Machine-learning estimates, not calculations

wurtzite GaN [P63mc], Be at a site normally held by Ga and the Si-on-N substitution on neighbouring sites by ML-estimated HSE06 => binding energy (positive if they attract) (between neutral defects) 2.11 eV
4H-SiC, 1NN complex of the Fe_i defect with a single Nb atom replacing C by ML-estimated HSE06 => binding energy (attraction positive) for Nb_C(+1) + Fe_i(+2) → Nb_C–Fe_i(+3) -0.17 eV
cubic ZnTe, C substituting for Zn as a nearest neighbour of a single P atom replacing Te by estimated HSE06 (remark: shallow levels aren't counted) => transition level above valence band (+1/-1) 1.15 eV
zinc-blende InP [F-43m], Ga on P's site next to Sn on In's site by ML-HSE06 (remark: shallow levels aren't counted) => +1/0 ionization level above the VBM 0.47 eV
IGZO (InGaZnO4) [No. 10], pair made of a vanadium interstitial and tungsten replacing indium, ordered alloy by estimated DFT-HSE06 => binding energy (positive if they attract) (W_In(+1) + vanadium_i(+1) → W_In–vanadium_i(+2)) 0.49 eV
WS2 [P63/mmc], interstitially diffusing Zr with charge +2, bulk 2H by surrogate r2SCAN => migration enthalpy 1.56 eV
HfZrO4 [Pc], Cd at a Zr site paired with Fe at a Hf site, an ordered alloy by ML-HSE06 (remark: shallow levels aren't counted) => transition level above valence band (+3/+2) 0.19 eV
TiSi2 [Fddd], F(Ti) diffusing via V(Ti), C54 by surrogate r2SCAN => hopping barrier for long-range diffusion 3.67 eV
bixbyite In2O3, Li atom at an interstitial site beside Zr on the In site by surrogate HSE06 => binding energy (positive if they attract) (between neutral defects) -0.35 eV
zinc-blende ZnS, Li interstitial adjacent to Ag at a site normally held by Zn by ML-estimated HSE06 => E_B (neutral) 3.48 eV
monoclinic ZrO2, complex of one Be atom in an interstitial position and Be on the Zr sublattice at nearest-neighbour separation by estimated HSE06 => pair binding energy for a Fermi level at mid-gap 2.31 eV
ZnO, Ti in interstitial configuration [+3], wurtzite by ML-estimated HSE06 => migration barrier 1.23 eV
wurtzite AlN, As_N-Ge_Al pair by estimated HSE06 => binding energy (positive if they attract) (Fermi level at the valence band's top) -1.22 eV
GaSb [F-43m], Hf(i) [+4], zinc-blende by ML-r2SCAN => kinetic barrier to long-range diffusion 1.74 eV
bulk hexagonal BN, I-on-N substitution with a single H interstitial as its nearest neighbour by ML-predicted HSE06 => neutral binding energy 3.31 eV
ferroelectric orthorhombic HfO2, 1NN complex of Ta on the Hf sublattice with Lu on the Hf sublattice by ML-predicted HSE06 => binding energy (attraction positive) for Lu_Hf(-1) + Ta_Hf(-3) → Lu_Hf–Ta_Hf(-4) -0.24 eV
zinc-blende BAs, Zn_B-V_As complex by surrogate HSE06 => charge-neutral pair binding energy 3.07 eV
α-Al2O3, Ba_Al-La_Al complex by estimated HSE06 => binding energy of the -1 complex 0.4 eV
diamond cubic Si [Fd-3m], tellurium on the silicon site next to interstitial chromium by ML-predicted HSE06 => complex binding energy, Te_Si(+1) + Cr_i(+1) → Te_Si–Cr_i(+2) 0.17 eV
YF3 [Pnma], interstitial As atoms [+3], orthorhombic by ML-r2SCAN => migration enthalpy 1.77 eV
zircon, ZrSiO4, Na on Zr's site next to interstitial Na by ML-HSE06 (remark: shallow levels aren't counted) => location of ε(0/-2) above the valence band edge 1.29 eV
rhombohedral LaAlO3, Sn on La's site next to interstitial Ni by ML-HSE06 => binding energy for Sn_La(+1) + Ni_i(+2) → Sn_La–Ni_i(+3) 0.41 eV
zinc-blende AlAs, S_As substitutional defect as a nearest neighbour of substitutional Ta on the Al site by surrogate HSE06 => binding energy for E_F pinned at the valence band's top -0.99 eV
α-quartz SiO2, O-site P with an adjacent O vacancy in the -1 charge state by ML-estimated HSE06 => migration enthalpy 4.98 eV